Machine-learning estimates, not calculations

{"compound": "SrF₂(110)/orthorhombic BaTiO₃(100) stack", "method": "surrogate r2SCAN+rVV10", "work of separation W_sep [J/m²]": 1.39}
{"compound": "P63/mmc Be(0001) on I4/m Ti5Te4(110)", "method": "surrogate r2SCAN+rVV10", "work of separation W_sep [J/m²]": 1.04}
{"compound": "K₂O(111)/rhombohedral BaTiO₃(112̄0) stack", "method": "surrogate r2SCAN+rVV10", "work of separation W_sep [J/m²]": 0.38}
{"compound": "PaIr₃(100)/Pt(111) stack", "method": "surrogate r2SCAN+rVV10", "work of separation W_sep [J/m²]": 4.77}
{"compound": "YP(100)/PbSe(100) stack", "method": "surrogate r2SCAN+rVV10", "remark": "this method failed a lab check: work of separation", "work of separation W_sep [J/m²]": 0.56}
{"compound": "Pm-3m CoAl(100) on I41/amd WB(112)", "method": "surrogate r2SCAN+rVV10", "work of separation W_sep [J/m²]": 5.62}
{"compound": "LiPd(101̄0)/NbGe₂(0001) stack", "method": "surrogate r2SCAN+rVV10", "work of separation W_sep [J/m²]": 3.08}
{"compound": "Rh(100)/Y₂C(101̄4) stack", "method": "surrogate r2SCAN+rVV10", "work of separation W_sep [J/m²]": 3.8}
{"compound": "P213 RhSi(111) on Pm-3m BaMoO3(111)", "method": "surrogate r2SCAN+rVV10", "work of separation W_sep [J/m²]": 3.15}
{"compound": "Cu(001)/SrF₂(111) (fluorite type) interface", "method": "surrogate r2SCAN+rVV10", "remark": "this method failed a lab check: a work of adhesion's change between two substrates", "work of separation W_sep [J/m²]": 0.49}
{"compound": "TaO₂(110)/SrPd₅(0001) stack", "method": "surrogate r2SCAN+rVV10", "work of separation W_sep [J/m²]": 1.93}
{"compound": "V₃Si(100)/HfSi(210) stack", "method": "surrogate r2SCAN+rVV10", "work of separation W_sep [J/m²]": 3.27}